Approximate values from a learned model for possibly hypothetical materials (not simulated directly)

With ML-r2SCAN+rVV10, we obtain for rhombohedral Sb$_2$Te$_2$S (space group R$\bar{3}$m, No. 166) an average linear thermal expansion coefficient at room temperature of 16.6 ×10⁻⁶ K⁻¹. Calculations on hexagonal Na$_6$ZnO$_4$ (space group P6$_3$mc, No. 186) with ML-r2SCAN, quasi-harmonic to first order yield a r2SCAN-calculated average linear thermal expansivity at room temperature of 20.4 ×10⁻⁶ K⁻¹. Calculations on tetragonal ordered MnSi$_{0.5}$Ge$_{0.5}$ (space group I4/mmm, No. 139) with ML-DFT (r2SCAN) yield an average linear thermal expansion coefficient at room temperature of 17.4 ×10⁻⁶ K⁻¹. With ML-DFT (r2SCAN), we obtain for cubic lutetium titanate (Lu$_2$Ti$_2$O$_7$) (space group Fd$\bar{3}$m, No. 227) an average linear thermal expansion coefficient at room temperature of 13.2 ×10⁻⁶ K⁻¹. With ML-r2SCAN+rVV10, we obtain for triclinic ZnScGaS$_4$ (space group P$\bar{1}$, No. 2) an average linear thermal expansion coefficient at room temperature of 7.9 ×10⁻⁶ K⁻¹. Calculations on tetragonal ThGeBi (space group P4/nmm, No. 129) with ML-DFT (r2SCAN) yield an average linear thermal expansion coefficient at room temperature of 12.2 ×10⁻⁶ K⁻¹. Calculations on tetragonal BaOs$_2$Ag$_2$ (space group I4/mmm, No. 139) with ML-DFT (r2SCAN) yield an average linear thermal expansion coefficient at room temperature of 12.5 ×10⁻⁶ K⁻¹. With ML-r2SCAN, quasi-harmonic to first order, we obtain for trigonal Th$_2$Mn$_9$Al$_3$Fe$_6$N$_{10}$ (space group P3m1, No. 156) a r2SCAN-calculated average linear thermal expansivity at room temperature of 8.8 ×10⁻⁶ K⁻¹. With ML-DFT (r2SCAN), we obtain for AgGeCdPaS4 (space group I-4) an average linear thermal expansion coefficient at room temperature of 9.0 ×10⁻⁶ K⁻¹. Calculations on cubic lithium chromium oxide (LiCrO$_2$) (space group Fd$\bar{3}$m, No. 227) with ML-r2SCAN, quasi-harmonic to first order yield a r2SCAN-calculated average linear thermal expansivity at room temperature of 14.3 ×10⁻⁶ K⁻¹. Calculations on orthorhombic strontium nickelate (SrNiO$_3$) (space group Cmcm, No. 63) with ML-r2SCAN, quasi-harmonic to first order yield a r2SCAN-calculated average linear thermal expansivity at room temperature of 9.0 ×10⁻⁶ K⁻¹. With ML-r2SCAN, quasi-harmonic to first order, we obtain for hexagonal Mg$_6$Ti$_5$Ge$_3$As$_{14}$ (space group P$\bar{6}$m2, No. 187) a r2SCAN-calculated average linear thermal expansivity at room temperature of 12.1 ×10⁻⁶ K⁻¹. With ML-r2SCAN, quasi-harmonic to first order, we obtain for tetragonal Co$_3$CuNi$_2$Rh$_{18}$ (space group P$\bar{4}$2m, No. 111) a r2SCAN-calculated average linear thermal expansivity at room temperature of 9.8 ×10⁻⁶ K⁻¹. Calculations on tetragonal cadmium diphosphide (CdP$_2$) (space group P4$_3$2$_1$2, No. 96) with ML-r2SCAN, quasi-harmonic to first order yield a r2SCAN-calculated average linear thermal expansivity at room temperature of 6.5 ×10⁻⁶ K⁻¹. With ML-r2SCAN, quasi-harmonic to first order, we obtain for orthorhombic Mg$_2$MoCu (space group Pbcm, No. 57) a r2SCAN-calculated average linear thermal expansivity at room temperature of 13.6 ×10⁻⁶ K⁻¹. With ML-r2SCAN, quasi-harmonic to first order, we obtain for tetragonal Pt$_7$Al (space group P4/n, No. 85) a r2SCAN-calculated average linear thermal expansivity at room temperature of 9.5 ×10⁻⁶ K⁻¹. Calculations on cubic HfFe$_4$Au (space group F$\bar{4}$3m, No. 216) with ML-r2SCAN, quasi-harmonic to first order yield a r2SCAN-calculated average linear thermal expansivity at room temperature of 11.1 ×10⁻⁶ K⁻¹. With ML-r2SCAN, quasi-harmonic to first order, we obtain for Ni2Pt3 (space group Cmmm) a r2SCAN-calculated average linear thermal expansivity at room temperature of 10.7 ×10⁻⁶ K⁻¹. With ML-r2SCAN, quasi-harmonic to first order, we obtain for Ta3WC4 (space group R-3m) a r2SCAN-calculated average linear thermal expansivity at room temperature of 6.3 ×10⁻⁶ K⁻¹. With ML-r2SCAN, quasi-harmonic to first order, we obtain for TiBBi (space group Cmcm) a r2SCAN-calculated average linear thermal expansivity at room temperature of 13.2 ×10⁻⁶ K⁻¹. Calculations on orthorhombic tungsten monoboride (WB) (space group Cmcm, No. 63) with ML-DFT (r2SCAN) yield an average linear thermal expansion coefficient at room temperature of 5.7 ×10⁻⁶ K⁻¹. With ML-r2SCAN, quasi-harmonic to first order, we obtain for cubic ordered AlAs$_{0.25}$P$_{0.75}$ (space group P$\bar{4}$3m, No. 215) a r2SCAN-calculated average linear thermal expansivity at room temperature of 3.7 ×10⁻⁶ K⁻¹. Calculations on tetragonal RbBaO$_3$ (space group I4/mcm, No. 140) with ML-r2SCAN, quasi-harmonic to first order yield a r2SCAN-calculated average linear thermal expansivity at room temperature of 25.7 ×10⁻⁶ K⁻¹. With ML-DFT (r2SCAN), we obtain for cubic GaIr$_2$ (space group Fd$\bar{3}$m, No. 227) an average linear thermal expansion coefficient at room temperature of 8.8 ×10⁻⁶ K⁻¹.